A fitted model's guesses (not simulated directly)

When amorphous Ge17As22Al18Te27Se16 is calculated with ML-HSE06 (remark: a learned potential made the glass), the estimated E_g excluding tail states is 1.79 eV.

When a-(SiO2)0.69(MgO)0.2(TiO2)0.11 is calculated with ML-HSE06 (remark: a learned potential made the glass), the estimated gap with tail states is 4.51 eV.

When amorphous Sb45Y38La10Ti7 oxide is calculated with ML-HSE06 (remark: a learned potential made the glass), the estimated gap with tail states is 4.29 eV.

We ran ML-HSE06 on a-As39Sb20Se17S24 (remark: a learned potential made the glass) and found that its estimated E_g excluding tail states is 1.94 eV.

When a-(SiO2)0.857(Y2O3)0.143 is calculated with ML-r²SCAN (remark: a learned potential made the glass), the estimated gap with tail states is 4.77 eV.

When amorphous Al23As77 is calculated with ML-r²SCAN+D3 (remark: a learned potential made the glass), the estimated E_g excluding tail states is 1.80 eV.

When a-Ge19Sb9Se17S55 is calculated with ML-HSE06 (remark: a learned potential made the glass), the estimated E_g excluding tail states is 2.69 eV.

When a-(Al2O3)0.308(Sc2O3)0.233(SiO2)0.333(Y2O3)0.125 is calculated with ML-r²SCAN (remark: a learned potential made the glass), the estimated gap with tail states is 4.33 eV.

When melt-quenched amorphous Al0.63Si0.24Y0.13O1.62 is calculated with ML-HSE06 (remark: a learned potential made the glass), the estimated gap with tail states is 5.49 eV.

We ran ML-HSE06 on amorphous Ge21Ga79 (remark: a learned potential made the glass) and found that its estimated E_g excluding tail states is 1.87 eV.

When a-Si0.83Ta0.13Al0.04O1.154N0.594 is calculated with ML-r²SCAN (remark: a learned potential made the glass), the estimated gap with tail states is 2.47 eV.

We ran ML-r²SCAN on amorphous Si55Al27Y18 oxynitride with 36% N (remark: a learned potential made the glass) and found that its estimated gap with tail states is 3.51 eV.

We ran ML-HSE06 on a-(Al2O3)0.481(SrO)0.356(SiO2)0.163 (remark: a learned potential made the glass) and found that its estimated gap with tail states is 5.11 eV.

We ran ML-HSE06 on amorphous Si61La34Ti5 oxynitride with 37% N (remark: a learned potential made the glass) and found that its estimated gap with tail states is 3.75 eV.

We ran ML-HSE06 on amorphous Sb49Al42Sc9 oxide (remark: a learned potential made the glass) and found that its estimated gap with tail states is 4.03 eV.

We ran ML-HSE06 on a-As12S88 (remark: a learned potential made the glass) and found that its estimated E_g excluding tail states is 3.09 eV.